crystal  space group  theory  phonon-limited resistivity at 300 K [μΩ cm]
trigonal TiNbAl3Fe3Si2  P3m1  ML-PBEsol  58
orthorhombic iron monoboride  Pnma  ML-PBEsol  37
orthorhombic Y2Zn3Ge  Pmm2  ML-PBEsol+SOC  34
tetragonal SrMg2Pt4Ge4  I-42m  ML-r²SCAN  48
cubic CAg2Cd  Fm-3m  ML-r²SCAN  12
hexagonal HoI  P63/mmc  ML-PBEsol  80
orthorhombic Y2RhSb  Amm2  ML-r²SCAN  70
orthorhombic Ag5Se  Cmmm  ML-PBEsol+SOC  15
monoclinic AuIrO4  P21/c  ML-r²SCAN  38
hexagonal Mg2Ru12P7  P-6  ML-r²SCAN  105
rhombohedral Sc2MgAl3  R-3m  ML-r²SCAN  18
rhombohedral Fe5Ag2  R-3m  ML-PBEsol  7
orthorhombic NiZn2  Immm  ML-r²SCAN  7
Mg4Al3  P6/mmm  ML-r²SCAN  7
hexagonal Ce3Nb2Si3  P63/mcm  ML-PBEsol  128
hexagonal LaAuIn  P-62m  ML-PBEsol+SOC  54
Zr2Ti2Cu2O  I4/mmm  ML-r²SCAN  66
cubic VCoRhGe  F-43m  ML-PBEsol  135
monoclinic Nb3V6Mo4Pt2  C2/m  ML-r²SCAN  32
tetragonal BaYIn2  P4/mmm  ML-r²SCAN  37
Sc2NbB4  Imm2  ML-r²SCAN  18
tetragonal Ti2Si  I4/mcm  ML-r²SCAN  24
Pt5TmAs  P4/mmm  ML-r²SCAN  19
monoclinic Zr5Sc15Cu8  C2/c  ML-r²SCAN  214
orthorhombic Zr3V4NiB13  Immm  ML-PBEsol  18
LaZnIn8Pd2Au3  C2  ML-r²SCAN  24
tetragonal La3Ir4Ga4  I4/mcm  ML-PBEsol+SOC  125
triclinic WRh5Ir4  P1  ML-r²SCAN  23
trigonal SrBe2Ge2PdC2  P31m  ML-r²SCAN  23
monoclinic Hf2Fe5CoAs6  Cm  ML-r²SCAN  137
Sc3Ta2C4  C2  ML-PBEsol  37
LaPdGe  P63/mmc  ML-r²SCAN  70